Estimated by a model fitted to DFT

formula; method; remark; work of separation W_sep [J/m^2]
tetragonal YSi₂(101) grown on Li₃N(101̄0); estimated r2SCAN+rVV10; this method failed a lab check: work of separation; 1.71
Lu(0001) grown on NaCl(100); estimated r2SCAN+rVV10; this method failed a lab check: work of separation; 0.48